Approximate values from a learned model for real and hypothetical materials

| crystal | space group | functional | bulk modulus [GPa] |
|---|---|---|---|
| YZrRu3Pt3 | Fd-3m | ML-r2SCAN | 216 |
| Ca₃Ir₁₅Ni₅Sr | P6₃/mmc | ML-r2SCAN | 218 |
| Fe3CoSb4 | P2/m | ML-r2SCAN | 84 |
| Cr2Ga12FeRh15 | P-6 | ML-r²SCAN+rVV10 | 208 |